Estimates, from a fitted model

Columns: ML-estimated bulk modulus B [GPa]; ML-estimated mean atomic volume [Å³]; ML-estimated thermal conductivity [W/(m K)]
Au$_2$Ba$_5$O$_8$ is 87 17.8 1.88
Sr2TeO (P4/nmm) is 50.0 27 2.88
Ce$_2$Ge$_2$In$_3$Mn$_{11}$Si$_3$ is 92 16.4 3.82
NPtSr is 106 18.6 11.1
HRuS$_2$ is 103 13.7 9.2
CeGe12Rh4 is 119 17.5 4.06
Gd$_2$O$_6$Zn$_3$ is 134 13.2 4.72
Ru$_2$S$_7$Sc$_2$ is 93 17.7 4.52
PbI$_{1.98}$Cl$_{0.02}$ is 15.0 42 0.61
Bi$_2$Cu$_3$O$_6$ (P-1) is 74 13.3 2.35
BiI$_2$K$_3$O$_3$Sr is 23.9 27 0.78
Ta$_3$Te$_2$ is 60 22 7.6
Ca$_3$Ge$_4$P$_6$ is 58 22 5.4
Ti$_3$Pt$_{0.56}$Au$_{0.44}$ is 158 16.2 12.6
Bi$_2$F$_9$Rb$_3$ is 29.2 18.2 0.75
CeBa2RuO6 is 134 15.0 2.72
AgSmSn is 69 24 2.24
PtMg is 134 15.4 175
Ce$_{2.7}$Sr$_{0.3}$InN$_{0.92}$ is 66 26 2.11
Ti2GaAu is 143 16.4 15.1
Sr2ZnCu2Bi2O8 is 75 14.2 1.61
Sm$_{1.9}$Bi$_{0.1}$Ir$_2$O$_7$ is 198 12.4 3.23
Ba$_2$YNbCe$_{0.0032}$Ho$_{0.0128}$O$_{6.032}$ is 145 15.0 3.15
Ti3N2 is 224 11.3 22.6